Estimates, from a fitted model

Columns: ML-estimated highest Γ-point phonon frequency [cm⁻¹]; ML-estimated Debye characteristic temperature [kelvin]
MnH5C4O8, 2970 337
GdFeS3, 366 300
Cd0.06Mg0.94CO3, 1491 657
Cs2PtSi2, 659 168
Na2PtCl6, 348 175
GdZnGe3, 253 280
YAl3Bi4O12, 801 374
KLuV2O7 (P21/c), 985 325
Zn(NH3)2I2, 2646 185
Fe0.7V1.3O3, 718 481
SmGa3B4O12, 1352 575
MnTe2O5Cl, 742 269
SrAlSnH, 1150 302
MnWS3 (R-3, rhombohedral), 418 269
MnH4IO4, 3192 263
K2NaCl3, 185 254
PH4ClO4 (I41/a, tetragonal), 3311 314
Sn0.96Co0.04O2 (P42/mnm), 789 552
Mn2PHO5, 2327 453
Tl2Pd4PtC4, 1062 235
OClN, 1601 174
CuSb2S4, 345 212
K2TbMoPO8, 1127 320